Values estimated by a neural network for real and hypothetical materials (not simulated directly).

| Crystal | Symmetry | Functional | Hole effective mass mp* [m_0] |
|---|---|---|---|
| bismuth oxytelluride | Pnnm, No. 58 | ML-r²SCAN | 0.5 |
| Ba3Al2InBi3Se12 | P-1, No. 2 | ML-r²SCAN+rVV10 | 1.9 |
| Mg5VCl12 | C2/m, No. 12 | ML-r²SCAN+U+rVV10 | 31 |
| C11H17NO5 | R3m, No. 160 | ML-r²SCAN | 10 |